Read every value below as a machine-learned estimate of what the stated method would give, not as a calculation or measurement. Some random noise has been added.

Note on a layer of Pt(111) on a substrate of rhombohedral oxyfluoride-type YOF(0001) with 10.4 F atoms per square nanometre sandwiched between them (remark: this method failed a lab check: a work of adhesion's change between two substrates): work of separation after relaxation with surrogate r2SCAN+rVV10 is 0.99 J/m².
As for a layer of Pt(111) on a substrate of fluorite-type CeO2(111) with 5.6e14 atoms/cm² of H sandwiched between them (remark: not checked against measurements), the relaxed work of separation with surrogate r2SCAN comes out at 0.9 J/m2.
With exchange and correlation described by surrogate r2SCAN+rVV10, the relaxed separation work for the Ru(0001)-on-YVO4(110) (zircon structure) interface carrying H at a dose of 6.3e14 cm^-2 (remark: this method failed a lab check: a work of adhesion's change between two substrates) is 0.9 J/m2.
In the surrogate r2SCAN+rVV10 description of the Tl(0001)/TaC(001) (rock salt structure) stack with N at 3.0 atoms per nm² between the layers (remark: this method has passed no lab check, and failed one on pairs that react), the film-substrate work of separation (including relaxation, with the impurity remaining on the surface where it is more stable) is 1.1 J/m2.
